Estimated by a model fitted to DFT

| crystal | method | remark | work of separation [J/m²] |
|---|---|---|---|
| cuprite Cu₂O(110)/orthorhombic LaYO₃(001) interface | ML-r2SCAN+rVV10 | - | 1.76 |
| TaN(101̄1) [P6̄m2]/tetragonal CoPt(100) interface | ML-r2SCAN+rVV10 | - | 4.88 |
| Pm-3m ErMg(111) on R-3m B6As(01-12) | ML-r2SCAN+rVV10 | this method failed a lab check: work of separation | 3.19 |
| P63/mmc TiSe(10-10) on Fm-3m CdO(100) | ML-r2SCAN+rVV10 | this method failed a lab check: work of separation | 0.49 |